Machine-learning estimates, not calculations

Formula, Theory, Remark, Work of separation [J/m²]
LiI(110) on Ge₃N₄(10-10), ML-predicted r2SCAN+rVV10, -, 1.13
NbAu₂(11-20) on ScGe₂(010), ML-predicted r2SCAN+rVV10, -, 3.25
Cmc21 Sr2Nb2O7(010) on P-4m2 AlInAs2(112) [zincblende (110)], ML-predicted r2SCAN+rVV10, -, 1
TiSi(001) on InTaO₄(11-1), ML-predicted r2SCAN+rVV10, this method failed a lab check: work of separation, 1.89
SrAg₅(10-10) on tetragonal YSi₂(001), ML-predicted r2SCAN+rVV10, -, 1.8
Cmcm SrSn(010) on Cmc21 Ag5SbS4(110), ML-predicted r2SCAN+rVV10, this method failed a lab check: work of separation, 0.94
R-3m TlBiS2(10-14) on P212121 As2O5(100), ML-predicted r2SCAN+rVV10, -, 1.24
BeS(110) on Bi₂Sn₂O₇(110), ML-predicted r2SCAN+rVV10, -, 0.64
Ga(010)/C54-structured TiSi₂(111) stack, ML-predicted r2SCAN+rVV10, "this method has passed no lab check, and failed one on pairs that react", 1.63
PtGe₂(010) on BaAg₅(0001), ML-predicted r2SCAN+rVV10, -, 1.72
rhombohedral Ga₂O₃(01-12) on cubic C(110), ML-predicted r2SCAN+rVV10, -, 2.28
P63/mmc Ho(10-10) on Pm-3m TiRu(100), ML-predicted r2SCAN+rVV10, -, 4.16
Zr(0001) on CuBr(110), ML-predicted r2SCAN+rVV10, this method failed a lab check: work of separation, 2.38
Pt₅Se₄(001) on Nb(110), ML-predicted r2SCAN+rVV10, -, 3.38
TaSe₃(001) on tetragonal ZrO₂(101), ML-predicted r2SCAN+rVV10, this method failed a lab check: work of separation, 0.33
TaNi₂(001) on NiSi(111), ML-predicted r2SCAN+rVV10, -, 4.15
Hf₂S(0001) on Nb₂Se(001), ML-predicted r2SCAN+rVV10, -, 2.65
PtSn(10-11) on LaBr₃(10-10), ML-predicted r2SCAN+rVV10, this method failed a lab check: work of separation, 0.54
Mo₂N(001) on KLaS₂(10-11), ML-predicted r2SCAN+rVV10, this method failed a lab check: work of separation, 1.08
HfSi(001) on Ti₂AlN(0001), ML-predicted r2SCAN+rVV10, -, 3.91
I4/mmm ZrH2(112) on Fm-3m HoS(100), ML-predicted r2SCAN+rVV10, -, 1.45
In(101)/Mo-terminated Mo₃Si(001) stack, ML-predicted r2SCAN+rVV10, "this method has passed no lab check, and failed one on pairs that react", 2.47
Al(100) on NaN₃(11-20), ML-predicted r2SCAN+rVV10, this method failed a lab check: work of separation, 0.37
Fe(100) on LaZn(100), ML-predicted r2SCAN+rVV10, -, 3.07
Nb₃Se₄(11-20) on Mo₃Si(100), ML-predicted r2SCAN+rVV10, -, 1.94
Al(100) on KAlF₄(001), ML-predicted r2SCAN+rVV10, this method failed a lab check: work of separation, 0.15
Cu(001)/CeO₂(110) stack, ML-predicted r2SCAN+rVV10, this method failed a lab check: a work of adhesion's change between two substrates, 1.3
Mg(10-10) on AlAs(111)A, ML-predicted r2SCAN+rVV10, this method failed a lab check: work of separation, 1.02
Au(110) on Cu₃NbS₄(110), ML-predicted r2SCAN+rVV10, this method failed a lab check: work of separation, 1.09
Ga(010)/zinc blende-structured BN(110) stack, ML-predicted r2SCAN+rVV10, this method failed its lab check, 0.76
Cu(111) on TlBiS₂(10-14), ML-predicted r2SCAN+rVV10, this method failed a lab check: work of separation, 1.41
ZrC(100) on MgCu₂(110), ML-predicted r2SCAN+rVV10, -, 2.68